Estimates, from a fitted model

For each compound: ML-estimated average atomic volume [Å³]; ML-estimated formation enthalpy [eV/atom]; ML-estimated thermal conductivity κ [W/m·K]
Be1 Se2 Zn1, 19.70, -0.90, 9
NaBi4F13, 14.05, -2.46, 0.74
Ce3Si4B10C29, 11.16, -0.07, 17
InCoF6, 13.19, -2.45, 3.3
Cd1 Sc1 Zn1, 19.53, -0.37, 28
Cd1 Na1 Sb1 (P4/nmm), 27.0, -0.38, 1.2
BaSi2Au2, 21.1, -0.48, 25
Y2.92Sr0.08GaO6, 13.47, -3.54, 3.9
In4 O12 Sc3 Sm1, 12.50, -2.90, 3.7
C4 O5 S3, 20.1, -0.74, 4.7
P-1 BC9I5Br2N2F2, 22.4, 0.01, 1.4
K3Mn2S4, 25.8, -1.30, 2.0
Ba4 F4 Fe2 Mn1 O6, 15.06, -2.97, 2.5
Ge3 Mg3 N1, 17.84, -0.37, 5.0
Mn1 S8 Tl4, 25.4, -0.35, 0.69
Dy1 K1 O2, 16.14, -3.08, 5.1